Surrogate-model predictions

Ti (0001)/MoO₃ (100) was studied in ML-predicted r2SCAN+rVV10 (remark: this method failed a lab check: a work of adhesion's change between two substrates), where its interface separation energy equals 4.89 J m-2. Within ML-predicted r2SCAN+rVV10, NbSe₂ (0001) [P6₃/mmc] deposited on Mo (111) [Im-3m] is found to have a work of separation per unit area of 2.36 J m-2. Within ML-predicted r2SCAN+rVV10, Au (111) [Fm-3m] deposited on K₃P (10-10) [P6₃/mmc] (remark: this method failed a lab check: work of separation) is found to have a work of separation per unit area of 0.79 J m-2. Within ML-predicted r2SCAN+rVV10, YSe (100) [Fm-3m] deposited on K₂SO₄ (001) [Pnma] (remark: this method failed a lab check: work of separation) is found to have a work of separation per unit area of 0.4 J m-2. Pt (110) [Fm-3m] deposited on TaB (010) [Cmcm] was studied in ML-predicted r2SCAN+rVV10, where its work of separation per unit area equals 6 J m-2. V(110) on Al-ended Ta2AlC(0001) (211 MAX structure) was studied in ML-predicted r2SCAN+rVV10 (remark: this method has passed no lab check, and failed one on pairs that react), where its interface separation energy equals 4.03 J m-2. P6/mmm ScB2(0001) on P-31m SrSb2O6(11-20) was studied in ML-predicted r2SCAN+rVV10 (remark: this method failed a lab check: work of separation), where its work of separation per unit area equals 4.98 J m-2. V₅Si₃ (100) [I4/mcm] deposited on TbAs (100) [Fm-3m] was studied in ML-predicted r2SCAN+rVV10, where its work of separation per unit area equals 2.55 J m-2. Ca (111)/TaSi₂ (10−11) was studied in ML-predicted r2SCAN+rVV10 (remark: this method has passed no lab check, and failed one on pairs that react), where its interface separation energy equals 2.12 J m-2. Mg₂PN₃ (100) [Cmc2₁] deposited on MgO₂H₂ (0001) [P-3m1] was studied in ML-predicted r2SCAN+rVV10, where its work of separation per unit area equals 1.2 J m-2. Within ML-predicted r2SCAN+rVV10, V₃Ge (100) [Pm-3n] deposited on Mo₃Si (100) [Pm-3n] is found to have a work of separation per unit area of 4.98 J m-2. Within ML-predicted r2SCAN+rVV10, PdCu₃ (111) [Pm-3m] deposited on ScB₁₂ (111) [Fm-3m] is found to have a work of separation per unit area of 4.26 J m-2. P6/mmm VB2(10-12) on Pm-3m VRh3(100) was studied in ML-predicted r2SCAN+rVV10, where its work of separation per unit area equals 5.17 J m-2. Within ML-predicted r2SCAN+rVV10, GeTe (100) [Fm-3m] deposited on Sr₂Ta₂O₇ (010) [Cmcm] is found to have a work of separation per unit area of 0.37 J m-2. Fe₃Al₂Si₄ (001) [Cmcm] deposited on Mo (110) [Im-3m] was studied in ML-predicted r2SCAN+rVV10, where its work of separation per unit area equals 4.45 J m-2. Within ML-predicted r2SCAN+rVV10, BaWO₄ (112) [I4₁/a] deposited on Sr₄As₂O (001) [I4/mmm] is found to have a work of separation per unit area of 0.52 J m-2. Within ML-predicted r2SCAN+rVV10, Mo (110) [Im-3m] deposited on NbC (100) [Fm-3m] is found to have a work of separation per unit area of 3.81 J m-2. Co₂FeSi (110) [Fm-3m] deposited on Ga (001) [Cmce] was studied in ML-predicted r2SCAN+rVV10, where its work of separation per unit area equals 2.78 J m-2. CrB (010) [Cmcm] deposited on OsP₂ (010) [Pnnm] was studied in ML-predicted r2SCAN+rVV10 (remark: this method failed a lab check: work of separation), where its work of separation per unit area equals 3.8 J m-2. Ibam Ba2ZnBi2(110) on P63/mmc InSe(0001) was studied in ML-predicted r2SCAN+rVV10, where its work of separation per unit area equals 0.41 J m-2. Within ML-predicted r2SCAN+rVV10, I4/mcm Nb5Ge3(101) on C2/m TiO(001) is found to have a work of separation per unit area of 2.66 J m-2. Within ML-predicted r2SCAN+rVV10, BAs (110) [F-43m] deposited on TiS₃ (10-1) [P2₁/m] is found to have a work of separation per unit area of 0.9 J m-2. Pm-3n V3Sn(100) on Cmc21 MoP2(010) was studied in ML-predicted r2SCAN+rVV10, where its work of separation per unit area equals 3.04 J m-2. Within ML-predicted r2SCAN+rVV10, Hf (0001)/WC-terminated W₂C (110) (remark: this method has passed no lab check, and failed one on pairs that react) is found to have an interface separation energy of 5.26 J m-2.